Estimated by a model fitted to DFT

α-aluminium oxide in R$\bar{3}$c, #167, calcium replacing aluminum neighboring an interstitial manganese atom (Ca$_{Al}$–Mn$_{i}$); estimated HSE06 (remark: shallow levels aren't counted); transition level above valence band (+2/+1): 2.24 eV
bromellite (beryllia), cadmium replacing beryllium neighboring cadmium replacing beryllium (Cd$_{Be}$–Cd$_{Be}$); surrogate HSE06 (remark: shallow levels aren't counted); transition level above valence band (-2/-4): 9.22 eV
A-type lanthanum(III) oxide, carbon replacing lanthanum neighboring silicon replacing oxygen (C$_{La}$–Si$_{O}$); estimated HSE06 (remark: shallow levels aren't counted); transition level above valence band (-5/-7): 4.96 eV
α-quartz SiO2 in P3221, Hf on Si's site next to K on Si's site; ML-predicted HSE06 (remark: shallow levels aren't counted); transition level above valence band (+2/+1): 0 eV
β-silicon nitride, titanium replacing silicon neighboring zinc replacing silicon (Ti$_{Si}$–Zn$_{Si}$); ML-estimated HSE06 (remark: shallow levels aren't counted); transition level above valence band (-2/-3): 4.91 eV
fluorite calcium fluoride, oxygen replacing fluorine neighboring a vacancy on the fluorine sublattice (O$_{F}$–V$_{F}$); ML-HSE06 (remark: shallow levels aren't counted); transition level above valence band (-1/-2): 9.22 eV
4H-silicon carbide, vacancy on the carbon sublattice neighboring an interstitial fluorine atom (V$_{C}$–F$_{i}$); surrogate HSE06 (remark: shallow levels aren't counted); transition level above valence band (+2/+1): 0.5 eV